ZnPbO₃ in Cmcm, (130) surface plane / ML-r2SCAN+rVV10 / surface formation energy: 0.98 J m-2